# Values estimated by a neural network for known or invented materials (not first-principles results)

## Pt8Ga2Co (C2/m, #12)
ML-DFT (r2SCAN) results
ε_1 at 633 nm: -8.3

## Sc5Si2P2 (Cmce)
ML-r²SCAN+rVV10 results
interband ε_2 at 0.5 eV: 37.4

## Mn7SiO16 (Immm, #71)
ML-r²SCAN+U results
estimated minimum direct band gap: 1.08 eV

## CsRbMn2Mo2W2O16 (P-1)
ML-r²SCAN+U results
separation between the lowest conduction band and the next one of the same spin: 0.44 eV

## Y2Te3 (yttrium(III) telluride) (C2/c, #15)
ML-r²SCAN+rVV10 results
C44: 24.0 GPa

## Tl2Hg3Te4 (C2/c, #15)
ML-hybrid DFT (HSE06) results
birefringence magnitude: 0.321

## Zn3P2S8 (P-3m1, #164)
ML-hybrid DFT (HSE06) results
estimated minimum direct band gap: 3.01 eV

## Ti3V6CrGa2Mo2 (R-3m)
ML-DFT (r2SCAN) results
optical dielectric constant (imaginary part, 633 nm): 28.6